MgIn₂Cl₈ (space group No. 12) / ML-r2SCAN+U+rVV10 / hole mass 3.9 m_e
AgScSeS (space group No. 8) / ML-r2SCAN / hole mass 0.54 m_e
C₇O₇IN₂ (space group No. 2) / ML-r2SCAN+rVV10 / hole mass 4.3 m_e
Be₄SiGeO₈ (space group No. 134) / ML-r2SCAN / hole mass 2.46 m_e
Al₁₀GaC₃N₇ (space group No. 8) / ML-r2SCAN / hole mass 1.40 m_e
KTl₂SbSe₄ (space group No. 121) / ML-r2SCAN+rVV10 / hole mass 0.62 m_e
Na₃SrCa₂Co₃F₁₈ (space group No. 163) / ML-r2SCAN / hole mass 48 m_e
BaPtAs2O7 (space group Pnma) / ML-r2SCAN / hole mass 1.78 m_e
PbSn₃O₈ (space group No. 199) / ML-r2SCAN+rVV10 / hole mass 6.9 m_e
K₄Sb₃O₆ (space group No. 1) / ML-r2SCAN+U / hole mass 2.64 m_e
AsH3Se2O4F6 (space group Cc) / ML-r2SCAN+rVV10 / hole mass 6.8 m_e
ScGaN2 (space group I-4m2) / ML-r2SCAN+rVV10 / hole mass 1.16 m_e
Na₂PdH₄ (space group No. 139) / ML-r2SCAN+rVV10 / hole mass 2.64 m_e
MgInGaSe₄ (space group No. 12) / ML-r2SCAN+rVV10 / hole mass 0.98 m_e
C₁₄H₁₁DyN₂O₁₁ (space group No. 2) / ML-r2SCAN+rVV10 / hole mass 14.2 m_e
Sn(SeO₄)F₂ (space group No. 191) / ML-r2SCAN+rVV10 / hole mass 4.5 m_e